Crystal & Theory & Remark & Result \\
\hline
amorphous SiYAlO$_{x}$ (Si:Y:Al = 40:38:22) & ML-HSE & a learned potential made the glass & predicted bandgap energy with band tails included 5.65 eV \\
amorphous Ge–As–Sb–Te–S (49 at.% Ge, 10 at.% As, 9 at.% Sb, 6 at.% Te and 26 at.% S) & ML-r2SCAN+D3 & a learned potential made the glass & predicted E$_{g}$ excluding tail states 1.22 eV \\
amorphous As–Te–Se (25 at.% As, 14 at.% Te and 61 at.% Se) & ML-r2SCAN+D3 & a learned potential made the glass & predicted E$_{g}$ excluding tail states 1.42 eV \\
amorphous Ge–As–S (53 at.% Ge, 14 at.% As and 33 at.% S) & ML-r2SCAN+D3 & a learned potential made the glass & predicted E$_{g}$ excluding tail states 1.34 eV \\
amorphous Si–Se–S (8 at.% Si, 26 at.% Se and 66 at.% S) & ML-r2SCAN+D3 & a learned potential made the glass & predicted E$_{g}$ excluding tail states 2.23 eV \\
amorphous Ge28Se61S11 & ML-r2SCAN+D3 & a learned potential made the glass & predicted E$_{g}$ excluding tail states 1.83 eV \\
amorphous AlYSiO$_{x}$ (Al:Y:Si = 50:31:19) & ML-HSE & a learned potential made the glass & predicted bandgap energy with band tails included 5.45 eV \\
amorphous Si–Sb–Te–Se (53 at.% Si, 7 at.% Sb, 14 at.% Te and 26 at.% Se) & ML-HSE & a learned potential made the glass & predicted E$_{g}$ excluding tail states 1.87 eV \\
amorphous As94Fe6 oxynitride with 7% N & ML-HSE & a learned potential made the glass & predicted bandgap energy with band tails included 3.77 eV \\
amorphous Ga60Al40 oxide & ML-r²SCAN & a learned potential made the glass & predicted bandgap energy with band tails included 3.41 eV \\
amorphous Si76Al17Ti7 oxynitride with 9% N & ML-r²SCAN & a learned potential made the glass & predicted bandgap energy with band tails included 2.71 eV \\
amorphous Si29Sb12Te59 & ML-HSE & a learned potential made the glass & predicted E$_{g}$ excluding tail states 1.70 eV \\
amorphous Ga–Sb–Te–Se (5 at.% Ga, 7 at.% Sb, 28 at.% Te and 60 at.% Se) & ML-r2SCAN+D3 & a learned potential made the glass & predicted E$_{g}$ excluding tail states 1.09 eV \\
amorphous Ga17Cu83 & ML-r2SCAN+D3 & a learned potential made the glass & predicted E$_{g}$ excluding tail states 2.47 eV \\
amorphous Ge–Sb–Te–Se (18 at.% Ge, 10 at.% Sb, 6 at.% Te and 66 at.% Se) & ML-HSE & a learned potential made the glass & predicted E$_{g}$ excluding tail states 2.09 eV \\
amorphous GaSiO$_{x}$ (Ga:Si = 68:32) & ML-HSE & a learned potential made the glass & predicted bandgap energy with band tails included 4.61 eV \\